Surrogate-model predictions

Formula & Theory & Remark & Work of separation W_sep [J/m2] \\
\hline
cubic FeNi₃(100) on an orthorhombic K₂Se₃(010) substrate & estimated r2SCAN+rVV10 & this method failed a lab check: work of separation & 2.63 \\
bcc Nb(111) on a trigonal AgScSe₂(0001) substrate & estimated r2SCAN+rVV10 & this method failed a lab check: work of separation & 2.82 \\
cubic YSb(100) on an orthorhombic GeAsSe(001) substrate & estimated r2SCAN+rVV10 & this method failed a lab check: work of separation & 0.37 \\
fcc Ag(100) on a B2 TiRe(110) substrate & estimated r2SCAN+rVV10 & - & 3.27 \\
cubic Ir₃Ge₇(100) on an orthorhombic Fe₃C(110) substrate & estimated r2SCAN+rVV10 & - & 2.83 \\
β-Mo₂N(001) on a cubic GaSb(110) substrate & estimated r2SCAN+rVV10 & this method failed a lab check: work of separation & 1.51 \\
quartz-structured GeO₂(0001) with a W(110) overlayer & estimated r2SCAN+rVV10 & this method failed a lab check: a work of adhesion's change between two substrates & 0.74 \\
cubic LuRh₂(111) on a D03 LaMg₃(111) substrate & estimated r2SCAN+rVV10 & - & 3.96 \\
tetragonal MnAl(001) on a cubic BaNbO₃(100) substrate & estimated r2SCAN+rVV10 & - & 3.05 \\
L12 VRh₃(110) on an orthorhombic AlGaN₂(100) [wurtzite (11-20)] substrate & estimated r2SCAN+rVV10 & this method failed a lab check: work of separation & 2.73 \\
tetragonal AlInP₂(112) [zincblende (110)] on a rhombohedral NaLuS₂(101̄4) substrate & estimated r2SCAN+rVV10 & - & 0.71 \\
tetragonal HfO₂(100) on a cubic Y₂Ti₂O₇(110) substrate & estimated r2SCAN+rVV10 & - & 1.96 \\